a-Bi–Te–O (27.3 at.% Bi, 10.6 at.% Te and 62.1 at.% O) | ML-r²SCAN+rVV10 (remark: a learned potential made the glass) | Young's modulus 41 GPa
a-Zr–Si–Sr–La–O (13.4 at.% Zr, 11.1 at.% Si, 10 at.% Sr, 2.6 at.% La and 62.9 at.% O) | ML-r²SCAN+rVV10 (remark: a learned potential made the glass) | Young's modulus 82 GPa
a-Ta–W–Si–O (23.03 at.% Ta, 4.21 at.% W, 0.84 at.% Si and 71.91 at.% O) | ML-r²SCAN+rVV10 (remark: a learned potential made the glass) | Young's modulus 78 GPa
a-Si–B–O–N (18.9 at.% Si, 18.1 at.% B, 59.2 at.% O and 3.8 at.% N) | ML-r²SCAN+rVV10 (remark: a learned potential made the glass) | Young's modulus 46 GPa
amorphous Te90Zr10 oxide | ML-r²SCAN+rVV10 (remark: a learned potential made the glass) | Young's modulus 48 GPa
a-K–Hf–Zr–O (33.6 at.% K, 13 at.% Hf, 3.5 at.% Zr and 49.9 at.% O) | ML-r²SCAN+rVV10 (remark: a learned potential made the glass) | Young's modulus 41 GPa
amorphous Ta90Al10 oxide | ML-r²SCAN+rVV10 (remark: a learned potential made the glass) | Young's modulus 91 GPa
amorphous As93Y7 oxide | ML-r²SCAN+rVV10 (remark: a learned potential made the glass) | Young's modulus 47 GPa
amorphous Ni61Ca25Al14 oxide | ML-r²SCAN+rVV10 (remark: a learned potential made the glass) | Young's modulus 91 GPa
a-W–Mg–O–N (24.8 at.% W, 5.8 at.% Mg, 47.9 at.% O and 21.5 at.% N) | ML-r²SCAN+rVV10 (remark: a learned potential made the glass) | Young's modulus 79 GPa
a-Ti–Ba–Pb–O (22.5 at.% Ti, 14.7 at.% Ba, 1.6 at.% Pb and 61.2 at.% O) | ML-r²SCAN+rVV10 (remark: a learned potential made the glass) | Young's modulus 65 GPa
a-Si–Al–Zr–O–N (21.4 at.% Si, 9.1 at.% Al, 9.1 at.% Zr, 31.4 at.% O and 29 at.% N) | ML-r²SCAN+rVV10 (remark: a learned potential made the glass) | Young's modulus 155 GPa
a-AlTeS (atomic ratio Al:Te:S = 15:74:11) | ML-r²SCAN+rVV10 (remark: a learned potential made the glass) | Young's modulus 21 GPa
a-Al–Ba–Si–O (17.9 at.% Al, 13 at.% Ba, 9.8 at.% Si and 59.3 at.% O) | ML-r²SCAN+rVV10 (remark: a learned potential made the glass) | Young's modulus 65 GPa
a-SbPTe (atomic ratio Sb:P:Te = 56:17:27) | ML-r²SCAN+rVV10 (remark: a learned potential made the glass) | Young's modulus 28 GPa
a-Zr–La–Hf–O (12.4 at.% Zr, 12 at.% La, 11 at.% Hf and 64.7 at.% O) | ML-r²SCAN+rVV10 (remark: a learned potential made the glass) | Young's modulus 114 GPa
a-W–Al–Y–O–N (17.9 at.% W, 10.3 at.% Al, 6.2 at.% Y, 40 at.% O and 25.6 at.% N) | ML-r²SCAN+rVV10 (remark: a learned potential made the glass) | Young's modulus 112 GPa
a-Si–Ca–Al–O–N (34.1 at.% Si, 4.5 at.% Ca, 2.5 at.% Al, 24.2 at.% O and 34.8 at.% N) | ML-r²SCAN+rVV10 (remark: a learned potential made the glass) | Young's modulus 162 GPa
a-LaCH (atomic ratio La:C:H = 72:9:19, density 2.216 g/cm³) | ML-r²SCAN+rVV10 (remark: a learned potential made the glass) | Young's modulus 40 GPa
a-ZrTiSiN (atomic ratio Zr:Ti:Si:N = 65:8:14:13) | ML-r2SCAN (remark: a learned potential made the glass; the modulus is about 15% above a fully relaxed glass's) | Young's modulus 120 GPa
a-Si–Ca–Zr–O (19.5 at.% Si, 17.2 at.% Ca, 2.3 at.% Zr and 60.9 at.% O) | ML-r²SCAN+rVV10 (remark: a learned potential made the glass) | Young's modulus 74 GPa
amorphous Hf55Si23Zr22 oxide | ML-r²SCAN+rVV10 (remark: a learned potential made the glass) | Young's modulus 123 GPa
a-GeTeSeS (atomic ratio Ge:Te:Se:S = 27:25:28:20) | ML-r²SCAN+rVV10 (remark: a learned potential made the glass) | Young's modulus 16 GPa
a-In–Ti–O (38.6 at.% In, 1.2 at.% Ti and 60.2 at.% O) | ML-r²SCAN+rVV10 (remark: a learned potential made the glass) | Young's modulus 109 GPa